Estimates, from a fitted model

Columns: ML-estimated lattice constant c [Å]; ML-estimated atomic volume [Å³ per atom]; ML-estimated bulk modulus [GPa]; ML-estimated Debye temperature [kelvins]; ML-estimated elastic modulus [GPa]
GdNi3.9B1.1 (P6/mmm) is 6.75 12.5 160 400 196
Ba0.82Eu0.18Si3Pt (I4mm) is 10.84 19.6 90 330 135
KSi7 (R-3m) is 10.67 19.8 80 504 131
Lu6SiSn2 (P-62m) is 4.726 25 72 233 113
Sr6Li2Nb2P2O17 (P-3m1) is 8.69 12.9 100 435 138
Zr2Be5CoB2 (P4/mbm) is 3.810 10.4 170 721 330
AgSn2(VO4)3 (R-3c) is 9.98 14.4 90 385 99
LaWAsO (P4/nmm) is 9.27 18.8 100 278 124
Na3Sr3InP4 (P63mc) is 7.14 26 41 296 60
BaFeCoAs2 (I4/mmm) is 12.86 20 66 291 106
Rb8PtS6 (R-3) is 11.62 33 21 167 25.8
Zr5B2Si (I4/mcm) is 6.72 17.1 140 423 216
Zn2SiB2O7 (P-421m) is 5.67 9.6 150 609 182
Mn3N (P6322) is 5.72 10.9 150 491 230
CsSi2As2 (I4/mmm) is 12.30 29 25 214 39.5
CsRh2S2 (I4/mmm) is 13.88 22 43 208 56
NbHfN (P4/nmm) is 8.39 14.0 220 374 275
TbRu6Ge4 (P-6m2) is 4.803 15.2 200 358 222
LaGa3P2H6O14 (R-3m) is 14.54 9.6 90 493 123
CaNi1.8715Fe0.0985As2 (I4/mmm) is 10.67 16.6 79 296 99
Rb3Gd2Br9 (P63/m) is 9.02 35 16 137 19.0
phosphorus trifluoride (R-3c) is 9.29 17.5 4.8 157 8.8
NaSrSiHO3 (P-6m2) is 6.65 13.3 60 427 78
Ti2FeNiO6 (R-3) is 15.12 10.3 170 540 182